Machine-learning estimates, not calculations

We ran ML-predicted r2SCAN+rVV10 on I4/mcm Ta5Ge3(101) on Fm-3m Cu(110) and found that its ideal work of separation (W_sep) is 3.23 J m-2.
We ran ML-predicted r2SCAN+rVV10 on a hexagonal BaAg5(11-21)/trigonal SiO2(10-10) stack (remark: this method failed a lab check: work of separation) and found that its ideal work of separation (W_sep) is 2.1 J m-2.
When a hexagonal PdTe(0001)/γ-Sr2GeSe4(010) stack is calculated with ML-predicted r2SCAN+rVV10 (remark: this method failed a lab check: work of separation), the ideal work of separation (W_sep) is 0.79 J m-2.
When P6/mmm YB2(10-10) on I-42d MgSiAs2(110) is calculated with ML-predicted r2SCAN+rVV10 (remark: this method failed a lab check: work of separation), the ideal work of separation (W_sep) is 2.68 J m-2.
When an A15 Nb3Au(111)/cubic PbS(111) stack is calculated with ML-predicted r2SCAN+rVV10 (remark: this method failed a lab check: work of separation), the ideal work of separation (W_sep) is 2.45 J m-2.
When an orthorhombic LiC(101)/trigonal SrZn2P2(10-11) stack is calculated with ML-predicted r2SCAN+rVV10, the ideal work of separation (W_sep) is 0.85 J m-2.
When an orthorhombic Cu3Sn(021)/hexagonal Zr5Al3C(10-10) stack is calculated with ML-predicted r2SCAN+rVV10, the ideal work of separation (W_sep) is 2.75 J m-2.
When a tetragonal CrO2(100)/trigonal CaCd2Sb2(10-11) stack is calculated with ML-predicted r2SCAN+rVV10 (remark: this method failed a lab check: work of separation), the ideal work of separation (W_sep) is 1.16 J m-2.
When a cubic BP(110)/trigonal Si3N4(10-10) stack is calculated with ML-predicted r2SCAN+rVV10, the ideal work of separation (W_sep) is 3.18 J m-2.
When a fcc Cu(100)/orthorhombic Rb2PtS2(013) stack is calculated with ML-predicted r2SCAN+rVV10 (remark: this method failed a lab check: work of separation), the ideal work of separation (W_sep) is 1.23 J m-2.
We ran ML-predicted r2SCAN+rVV10 on Cmcm YGe3(010) on F-43m AlSb(100) (remark: this method failed a lab check: work of separation) and found that its ideal work of separation (W_sep) is 1.98 J m-2.
When a hexagonal Nb3Te4(10-10)/scheelite CaWO4(001) stack is calculated with ML-predicted r2SCAN+rVV10 (remark: this method failed a lab check: work of separation), the ideal work of separation (W_sep) is 0.84 J m-2.
We ran ML-predicted r2SCAN+rVV10 on a CsCl-type LiTl(111)/fcc Pt(111) stack and found that its ideal work of separation (W_sep) is 3.07 J m-2.
When Pm-3m KTaO3(110) on Pnma Sr3GeO(100) is calculated with ML-predicted r2SCAN+rVV10, the ideal work of separation (W_sep) is 1.16 J m-2.
When a tetragonal FePd(001)/tetragonal Nb3Si2(111) stack is calculated with ML-predicted r2SCAN+rVV10, the ideal work of separation (W_sep) is 4.62 J m-2.
We ran ML-predicted r2SCAN+rVV10 on Fm-3m Al(111) on Fm-3m LiCl(100) (remark: this method failed a lab check: work of separation) and found that its ideal work of separation (W_sep) is 0.27 J m-2.
When Pnma NiGe(001) on P213 PdGa(100) is calculated with ML-predicted r2SCAN+rVV10, the ideal work of separation (W_sep) is 2.23 J m-2.
We ran ML-predicted r2SCAN+rVV10 on P63/mmc AuSn(10-10) on P4/mbm V3B2(201) and found that its ideal work of separation (W_sep) is 2.64 J m-2.
When a bcc Li(110)/orthorhombic RuGa2(001) stack is calculated with ML-predicted r2SCAN+rVV10 (remark: this method failed a lab check: work of separation), the ideal work of separation (W_sep) is 2.26 J m-2.
We ran ML-predicted r2SCAN+rVV10 on a L10 NbIr(100)/trigonal Ti2O(01-11) stack and found that its ideal work of separation (W_sep) is 4.29 J m-2.
When a CsCl-type YbIn(100)/cubic Fe(100) stack is calculated with ML-predicted r2SCAN+rVV10, the ideal work of separation (W_sep) is 2.39 J m-2.
We ran ML-predicted r2SCAN+rVV10 on a C15 NdMg2(100)/tetragonal SrS2(001) stack (remark: this method failed a lab check: work of separation) and found that its ideal work of separation (W_sep) is 2.52 J m-2.
We ran ML-predicted r2SCAN+rVV10 on R-3c Zr3O(0001) on P63/mmc WSe2(0001) (remark: this method failed a lab check: work of separation) and found that its ideal work of separation (W_sep) is 1.9 J m-2.
When a rhombohedral Cs2O(0001)/rock-salt KI(100) stack is calculated with ML-predicted r2SCAN+rVV10, the ideal work of separation (W_sep) is 0.18 J m-2.
We ran ML-predicted r2SCAN+rVV10 on a ferroelectric orthorhombic ZrO2(100)/zircon-type TbVO4(110) stack and found that its ideal work of separation (W_sep) is 1.44 J m-2.
We ran ML-predicted r2SCAN+rVV10 on a bcc Nb(100)/tetragonal Sr2Nb5O9(001) stack and found that its ideal work of separation (W_sep) is 2.43 J m-2.
We ran ML-predicted r2SCAN+rVV10 on a hexagonal WSe2(0001)/α-SnWO4(010) stack and found that its ideal work of separation (W_sep) is 0.23 J m-2.
When Sb(0001) on top of PbWO4(101) is calculated with ML-predicted r2SCAN+rVV10 (remark: this method failed a lab check: a work of adhesion's change between two substrates), the separation work is 0.24 J m-2.
When Fdd2 Ba3P4(010) on P-3m1 SrZn2P2(10-11) is calculated with ML-predicted r2SCAN+rVV10, the ideal work of separation (W_sep) is 0.69 J m-2.
We ran ML-predicted r2SCAN+rVV10 on a tetragonal MoSi2(110)/hexagonal MoSe2(0001) stack (remark: this method failed a lab check: work of separation) and found that its ideal work of separation (W_sep) is 0.71 J m-2.
When an orthorhombic Ti6Ge5(010)/cubic Ir(110) stack is calculated with ML-predicted r2SCAN+rVV10, the ideal work of separation (W_sep) is 5.74 J m-2.
We ran ML-predicted r2SCAN+rVV10 on a rhombohedral B6P(01-12)/rhombohedral CsICl2(01-12) stack and found that its ideal work of separation (W_sep) is 1.69 J m-2.